Neural-network predictions for real and hypothetical materials.

Within ML-HSE06 + SOC, the junction between AlₓGa₁₋ₓAs (x = 0.375) and InₓGa₁₋ₓP (x = 0.25) grown on GaAs(001) (remark: this method failed a lab check) is found to have a conduction band offset of In₀.₂₅Ga₀.₇₅P with respect to Al₀.₃₇₅Ga₀.₆₂₅As of -0.07 eV.
the junction between ZnSe and In₀.₂₅Al₀.₂₅Ga₀.₅As₀.₀₆₂₅P₀.₉₃₇₅ grown on Si(001) was studied in ML-HSE06 + SOC (remark: this method failed a lab check), where its conduction band offset of In₀.₂₅Al₀.₂₅Ga₀.₅As₀.₀₆₂₅P₀.₉₃₇₅ with respect to ZnSe equals 0.07 eV.
the junction between GaAs₁₋ₓSbₓ (x = 0.8125) and GaAs grown on GaAs(110) was studied in ML-HSE06 + SOC (remark: this method failed a lab check), where its conduction band offset of GaAs with respect to GaAs₀.₁₈₇₅Sb₀.₈₁₂₅ equals 0.04 eV.
the junction between InAs₁₋ₓPₓ (x = 0.75) and GaAs₁₋ₓPₓ (x = 0.25) grown on GaAs(001) was studied in ML-HSE06 + SOC (remark: this method failed a lab check), where its conduction band offset of GaAs₀.₇₅P₀.₂₅ with respect to InAs₀.₂₅P₀.₇₅ equals 0.38 eV.
Within ML-HSE06 + SOC, the junction between In₀.₃₇₅Ga₀.₆₂₅As₀.₁₂₅Sb₀.₈₇₅ and In₀.₅₆₂₅Al₀.₄₃₇₅As₀.₈₇₅Sb₀.₁₂₅ grown on GaSb(001) (remark: this method failed a lab check) is found to have a conduction band offset of In₀.₅₆₂₅Al₀.₄₃₇₅As₀.₈₇₅Sb₀.₁₂₅ with respect to In₀.₃₇₅Ga₀.₆₂₅As₀.₁₂₅Sb₀.₈₇₅ of -0.13 eV.
Within ML-HSE06 + SOC, the junction between InₓGa₁₋ₓAs (x = 0.25) and InₓGa₁₋ₓAs (x = 0.375) grown on AlAs(001) (remark: this method failed a lab check) is found to have a conduction band offset of In₀.₃₇₅Ga₀.₆₂₅As with respect to In₀.₂₅Ga₀.₇₅As of -0.09 eV.
Within ML-HSE06 + SOC, the junction between In₀.₀₆₂₅Al₀.₉₃₇₅As₀.₅P₀.₅ and AlAs₁₋ₓPₓ (x = 0.4375) grown on InSb(001) (remark: this method failed a lab check) is found to have a conduction band offset of AlAs₀.₅₆₂₅P₀.₄₃₇₅ with respect to In₀.₀₆₂₅Al₀.₉₃₇₅As₀.₅P₀.₅ of -0.02 eV.
Within ML-HSE06 + SOC, the junction between AlAs₁₋ₓSbₓ (x = 0.875) and InₓGa₁₋ₓP (x = 0.9375) grown on InP(001) (remark: this method failed a lab check) is found to have a conduction band offset of In₀.₉₃₇₅Ga₀.₀₆₂₅P with respect to AlAs₀.₁₂₅Sb₀.₈₇₅ of -0.59 eV.
GaP/Si0.4375Ge0.5625 on Si(001) was studied in ML-HSE06 + SOC (remark: this method failed a lab check), where its conduction band offset of Si₀.₄₃₇₅Ge₀.₅₆₂₅ with respect to GaP equals -0.20 eV.
Within ML-HSE06 + SOC, In0.625Ga0.375As0.875P0.125/In0.25Al0.75As0.6875Sb0.3125 on InP(001) (remark: this method failed a lab check) is found to have a conduction band offset of In₀.₂₅Al₀.₇₅As₀.₆₈₇₅Sb₀.₃₁₂₅ with respect to In₀.₆₂₅Ga₀.₃₇₅As₀.₈₇₅P₀.₁₂₅ of 0.96 eV.
Within ML-HSE06 + SOC, the junction between InₓGa₁₋ₓAs (x = 0.25) and Al₀.₃₇₅Ga₀.₆₂₅As₀.₈₁₂₅Sb₀.₁₈₇₅ grown on GaAs(110) (remark: this method failed a lab check) is found to have a conduction band offset of Al₀.₃₇₅Ga₀.₆₂₅As₀.₈₁₂₅Sb₀.₁₈₇₅ with respect to In₀.₂₅Ga₀.₇₅As of 0.46 eV.
In0.5Al0.5P/Hg0.4375Cd0.5625S0.5625Se0.4375 on Ge(110) was studied in ML-HSE06 + SOC (remark: this method failed a lab check), where its conduction band offset of Hg₀.₄₃₇₅Cd₀.₅₆₂₅S₀.₅₆₂₅Se₀.₄₃₇₅ with respect to In₀.₅Al₀.₅P equals -1.14 eV.
the junction between Si₀.₀₃₁₂₅Ge₀.₈₇₅Sn₀.₀₉₃₇₅ and Si₁₋ₓGeₓ (x = 0.15625) grown on GaAs(001) was studied in ML-HSE06 + SOC (remark: this method failed a lab check), where its conduction band offset of Si₀.₈₄₃₇₅Ge₀.₁₅₆₂₅ with respect to Si₀.₀₃₁₂₅Ge₀.₈₇₅Sn₀.₀₉₃₇₅ equals -0.54 eV.
Al0.9375Ga0.0625Sb/GaSb on In0.25Al0.75Sb(001) was studied in ML-HSE06 + SOC (remark: this method failed a lab check), where its conduction band offset of GaSb with respect to Al₀.₉₃₇₅Ga₀.₀₆₂₅Sb equals -0.61 eV.
Within ML-HSE06 + SOC, the junction between GaSb and In₀.₉₃₇₅Ga₀.₀₆₂₅As₀.₈₇₅Sb₀.₁₂₅ grown on GaSb(001) (remark: this method failed a lab check) is found to have a conduction band offset of In₀.₉₃₇₅Ga₀.₀₆₂₅As₀.₈₇₅Sb₀.₁₂₅ with respect to GaSb of -0.88 eV.
Within ML-HSE06 + SOC, the junction between AlP and Al₀.₈₁₂₅Ga₀.₁₈₇₅As₀.₆₂₅Sb₀.₃₇₅ grown on InP(110) (remark: this method failed a lab check) is found to have a conduction band offset of Al₀.₈₁₂₅Ga₀.₁₈₇₅As₀.₆₂₅Sb₀.₃₇₅ with respect to AlP of 0.65 eV.